orthorhombic BaAg₂(011) deposited on orthorhombic Ag₂SiO₃(010) by ML-r2SCAN+rVV10 with HSE06 band edges (remark: this method failed a lab check) => Schottky barrier height for electrons 0.3 eV